Estimates, from a fitted model

For each compound: ML-estimated formation enthalpy [eV/atom]; ML-estimated thermal conductivity [W/(m K)]
RbNiO2, -1.32 3.45
K3Sn13, -0.19 14.1
SnPt2O4, -1.07 16.3
GeRh3, -0.36 12.2
VB18S3, -0.39 30.9
Tc2Bi3, 0.12 3.25
Y2SeO2, -3.57 8.2
Pr4CrSbO10, -3.13 1.40
EuBr3, -2.03 1.14
BaMgO2, -2.96 2.77
BaSO3, -2.48 2.42
Lu3(ZnCo3)2, -0.31 13.6
N2S, 0.67 6.7
PN, -0.02 48.0
CaSc2CuO5, -3.09 3.79
Sb4Te2Se [R-3m], -0.13 0.69
Ca3Fe2O6, -2.61 4.66
SrTiF6, -3.83 2.02
Zr2Cr, -0.04 9.4
LaYb2, -0.06 4.26
VInCo2, -0.08 14.6
PrOF, -4.16 4.90
Fe2CoS6 [Pc], -0.52 6.9
NdS3, -1.59 2.35
TeCl2, -0.51 1.22
Gd3Fe2 [R-3], -0.07 3.49
SrAu3, -0.50 34.4
Y4Si3O12, -3.67 4.83
Yb2Lu2Nb2Pt2O15, -2.77 2.53
Yb2NdCl9, -2.57 0.97
Hg7I6, -0.28 0.442
AlSiIr, -0.73 12.5